Machine-learning estimates, not calculations

{"formula": "cubic Ge (111)/trigonal SrMg₂Sb₂ (0001) interface", "xc": "ML-predicted r2SCAN+rVV10", "work of separation [J/m²]": 1.07}
{"formula": "fcc Ag (110)/antiperovskite Ti₃AlN (110) interface", "xc": "ML-predicted r2SCAN+rVV10", "work of separation [J/m²]": 3.75}
{"formula": "bcc K (100)/monoclinic NdS₂ (100) interface", "xc": "ML-predicted r2SCAN+rVV10", "remark": "this method failed a lab check: work of separation", "work of separation [J/m²]": 0.67}
{"formula": "Fm-3m Pd(111) on R-3m RbLuS2(0001)", "xc": "ML-predicted r2SCAN+rVV10", "remark": "this method failed a lab check: work of separation", "work of separation [J/m²]": 0.47}
{"formula": "cubic ScAs (100)/cubic PbSe (100) interface", "xc": "ML-predicted r2SCAN+rVV10", "remark": "this method failed a lab check: work of separation", "work of separation [J/m²]": 0.52}
{"formula": "CsCl-type NdHg (110)/orthorhombic InS (010) interface", "xc": "ML-predicted r2SCAN+rVV10", "remark": "this method failed a lab check: work of separation", "work of separation [J/m²]": 1.83}
{"formula": "rock-salt ThSe (100)/hexagonal WB₂ (10-12) interface", "xc": "ML-predicted r2SCAN+rVV10", "work of separation [J/m²]": 2.49}
{"formula": "P213 CoSi(100) on P4132 Nb3Al2C(100)", "xc": "ML-predicted r2SCAN+rVV10", "work of separation [J/m²]": 3.53}
{"formula": "cubic ZnS (110)/orthorhombic Sr₂Si (010) interface", "xc": "ML-predicted r2SCAN+rVV10", "work of separation [J/m²]": 1.23}
{"formula": "rhombohedral PdCoO₂ (01-12)/orthorhombic SrSn (001) interface", "xc": "ML-predicted r2SCAN+rVV10", "work of separation [J/m²]": 1.5}
{"formula": "cubic SrMg (111)/cubic ScAl₃ (111) interface", "xc": "ML-predicted r2SCAN+rVV10", "work of separation [J/m²]": 1.9}
{"formula": "trigonal TiSe₂ (0001)/trigonal HfS₂ (0001) interface", "xc": "ML-predicted r2SCAN+rVV10", "remark": "this method failed a lab check: work of separation", "work of separation [J/m²]": 0.33}
{"formula": "rhombohedral PdCoO₂ (0001)/orthorhombic Si₂N₂O (100) interface", "xc": "ML-predicted r2SCAN+rVV10", "remark": "this method failed a lab check: work of separation", "work of separation [J/m²]": 2.99}
{"formula": "Sr (111)–HfGeO₄ (001) (scheelite structure) interface", "xc": "ML-predicted r2SCAN+rVV10", "remark": "this method failed a lab check: a work of adhesion's change between two substrates", "work of separation [J/m²]": 2.33}
{"formula": "hexagonal Mg (10-10)/tetragonal SrCu₂O₂ (100) interface", "xc": "ML-predicted r2SCAN+rVV10", "remark": "this method failed a lab check: work of separation", "work of separation [J/m²]": 1.21}
{"formula": "orthorhombic Mo₂C (101)/enargite Cu₃AsS₄ (010) interface", "xc": "ML-predicted r2SCAN+rVV10", "remark": "this method failed a lab check: work of separation", "work of separation [J/m²]": 3.21}